Surrogate-model predictions

crystal & method & work of separation W$_{sep}$ [J/m2] \\
\hline
BiOCl(001) (P4/nmm) on top of TiNiSn(100) (F$\bar{4}$3m) & surrogate r2SCAN+rVV10 & 0.6 \\
NaCl(110) (Fm$\bar{3}$m) on top of ZnGeAs$_{2}$(110) (I$\bar{4}$2d) & surrogate r2SCAN+rVV10 & 0.55 \\